Surrogate-model predictions

When diffusion of interstitial Ru in monoclinic zirconium(IV) oxide (P21/c) (q=0) is calculated with ML-predicted DFT (r2SCAN), the migration barrier is 2.53 eV.
When an I_N-Al_Ga pair in wurtzite gallium mononitride is calculated with estimated hybrid DFT (HSE06), the complex binding energy for (Al_Ga-I_N)^0 from Al_Ga^0 + I_N^0 (positive if bound) is 0.24 eV.
We ran ML-predicted hybrid DFT (HSE06) on As on O's site next to a vacancy of Hf in monoclinic HfO2 (P21/c) and found that its complex binding energy for neutral pair from neutral constituents (positive if bound) is 7.01 eV.
We ran ML-hybrid DFT (HSE06) on a Cd_In-B_In pair in ZB indium monophosphide and found that its complex binding energy for (B_In-Cd_In)^- from B_In^0 + Cd_In^- (positive if bound) is 0.04 eV.
We ran estimated hybrid DFT (HSE06) on vanadium at an interstitial site paired with substitutional Al in diamond-cubic germanium (Fd-3m) and found that its complex binding energy for neutral pair from neutral constituents (positive if bound) is 1.25 eV.
When a K_i-Au_Si pair in diamond cubic elemental silicon (Fd-3m) is calculated with surrogate hybrid DFT (HSE06) (remark: shallow levels aren't counted), the donor ionization energy (+/0) is 0.87 eV.
We ran ML-estimated hybrid DFT (HSE06) on a Mo_Ge-C_O pair in hexagonal germanium(IV) oxide (remark: shallow levels aren't counted) and found that its acceptor ionization energy (0/−) is 4.67 eV.
When vacancy-mediated I diffusion on the Te sublattice in zincblende cadmium(II) telluride (F-43m) (q=+3) is calculated with ML-estimated hybrid DFT (HSE06), the migration barrier is 1.28 eV.
We ran ML-predicted DFT (r2SCAN) on vanadium migration by the interstitial mechanism in AlAs (F-43m) (zinc-blende, charge +2) and found that its migration barrier is 1.66 eV.
When a Sb_Ga-C_O pair in beta-gallium sesquioxide (C2/m) is calculated with estimated hybrid DFT (HSE06) (remark: shallow levels aren't counted), the (2+/+) level relative to the valence band maximum is 2.67 eV.
When Hf on B's site next to Zn on B's site in BN (F-43m) is calculated with ML-predicted hybrid DFT (HSE06), the complex binding energy for (Hf_B-Zn_B)^2- from Hf_B^- + Zn_B^- (positive if bound) is 0.02 eV.
We ran surrogate hybrid DFT (HSE06) on diffusion of interstitial Hf in zincblende zinc monosulfide (F-43m) (q=+1) and found that its migration barrier is 1.3 eV.
When a Zr_In-Te_O pair in indium gallium zinc oxide (P2/m) (compositionally ordered alloy) is calculated with ML-hybrid DFT (HSE06) (remark: shallow levels aren't counted), the (3+/+) level relative to the valence band maximum is 0.89 eV.
We ran ML-DFT (r2SCAN) on diffusion of interstitial P in anatase titanium(IV) oxide (I41/amd) (q=-1) and found that its migration barrier is 1.48 eV.
When a P_Si-Ag_C pair in beta-carborundum is calculated with ML-hybrid DFT (HSE06), the complex binding energy for (Ag_C-P_Si)^2+ from Ag_C^+ + P_Si^+ (positive if bound) is 0.45 eV.
When diffusion of interstitial Fe in θ-aluminum(III) oxide (C2/m) (q=+2) is calculated with estimated DFT (r2SCAN), the migration barrier is 0.61 eV.
We ran ML-hybrid DFT (HSE06) on a Si_O-Mo_La pair in rhombohedral lanthanum aluminium oxide (R-3c) and found that its complex binding energy for (Mo_La-Si_O)^2- from Mo_La^0 + Si_O^2- (positive if bound) is 1.58 eV.
When Cd on Ti's site next to Nb on Sr's site in tetragonal SrTiO3 (I4/mcm) is calculated with surrogate hybrid DFT (HSE06), the complex binding energy for Fermi level at the host's own trapped hole's level (positive if bound) is 0.34 eV.
When a Te_S-C_S pair in 2H-moly disulfide (P63/mmc) is calculated with ML-predicted hybrid DFT (HSE06) (remark: shallow levels aren't counted), the (−/2−) level relative to the valence band maximum is 1.36 eV.
We ran estimated hybrid DFT (HSE06) on As on O's site next to Cu on Si's site in α-quartz SiO2 (P3221) and found that its complex binding energy for (As_O-Cu_Si)^2+ from As_O^2+ + Cu_Si^0 (positive if bound) is 7.3 eV.
When diffusion of interstitial Fe in ordered zincblende Si0.5Ge0.5 (F-43m) (q=+3) is calculated with ML-DFT (r2SCAN), the migration barrier is 0.88 eV.